Estimates, from a fitted model

# ML-estimated high-frequency dielectric constant; ML-estimated E_g [electronvolts]; ML-estimated Youngs modulus [GPa]; ML-estimated θ_D [K]
Ca0.5Mn2P2Zn0.5 | 11.8 0.86 108 359
BrCl₃ (bromine trichloride) | 3.91 2.70 11.4 140
CsGdSe₂O₈ | 2.92 4.72 44.1 243
La₃MgInS₇ | 5.9 2.74 73 277
Mg₂Ni₂WO₇ | 4.07 2.94 211 528
ReClO | 5.3 2.03 53 194
Cs₂Ge(NH₂)₆ | 2.79 3.91 31.3 285
Cs₃Ga₄Sb₃P₂ | 8.6 0.90 39.9 186
Al₀.₃₇Ga₀.₆₃N | 4.68 4.19 294 703
Dy₂Mn₃V₂B₂O₁₄ | 4.14 2.11 128 444
Cs3Sb2As3 | 7.2 0.85 19.9 130
NaCoOS | 5.00 1.46 84 361
CuO3 (Imm2) | 6.1 1.73 63 329
Cd₃Cl₁₈Tl₄W₂ | 3.76 2.61 21.2 139
AlKLi₂N₂ | 3.94 3.20 122 598
Fe₃ZnF₁₁ | 2.49 3.69 84 406
Ge0.131Sn0.797Co0.072Te | 30.2 0.28 48.9 182
Ba₂Ca₂Fe₁₂O₂₂ (R3̄m) | 4.78 1.98 138 455
Mg₂.₈₅SeS₃ | 5.2 2.73 75 367
FBr | 3.67 2.71 15.4 144
LaYTi₃O₉ | 5.1 3.40 207 536
RbF₀.₃Cl₀.₇ | 2.17 8.28 23.0 184
Ge₀.₂₈Zn₀.₇₂F₂ | 2.45 6.00 73 344
NaMgCl3 | 2.60 7.39 36.3 299